None of the values below was calculated or measured; each is a machine-learned estimate of what the named method would yield. Some random noise has been added.

The table lists the surrogate HSE06 binding energy (neutral pair relative to its separate neutral parts, positive if bound) for one Ba atom in place of a host Si atom as a nearest neighbour of one Sb atom in place of a host N atom in β-Si3N4 as 5.8 eV.
The predicted neutral complex binding energy for GaP (F-43m) with Mg occupying one Ga site sitting right next to Au substituting for Ga, using surrogate HSE06, is about 0.7 eV.
For a system consisting of the interface between Rh(111) and rock salt-type LiF(001) containing N at a coverage of 0.50 ML (remark: this method failed a lab check: a work of adhesion's change between two substrates), the surrogate r2SCAN+rVV10 relaxed separation energy per unit area is about 0.5 J/m².
Surrogate HSE06 neutral-pair binding energy (positive when the pair is more stable than its separate neutral parts) for a single F atom replacing O next to Bi substituting for Zr in ZrO2 (P21/c): 1.7 eV.
We report the surrogate r2SCAN+rVV10 relaxed separation work for Cd(0001) on B-ended ZrB2(0001) (aluminium diboride structure) with Cl impurities at 9.6e14 cm⁻² between them (remark: this method has passed no lab check, and failed one on pairs that react) as 0.32 J/m2.
The surrogate HSE06 result for the pairing energy (isolated neutral defects minus neutral pair, positive if bound) of Cu occupying one Mo site adjacent to interstitial C in MoS2 (P63/mmc) is 2.1 eV.
For the neutral-pair binding energy of a single Li interstitial with a substitutional Fe atom as its nearest neighbour in germanium, surrogate HSE06 yields about 1.3 eV.
Checked the surrogate HSE06 neutral-pair binding energy for the Cu-on-Ge substitution with a single Ag interstitial as its nearest neighbour in germanium and got 1.46 eV.
